Predictions of a model fitted to DFT.

ML-DFT (r2SCAN) run on orthorhombic barium silver phosphide (BaAg₂P₄) in No. 70, neutral Ag-site vacancy, Ag-rich finished: formation energy = 0.41 eV
ML-DFT (r2SCAN) run on monoclinic Cr₃SiO₄ in No. 15, neutral O-site vacancy, O-rich finished: formation energy = 4.77 eV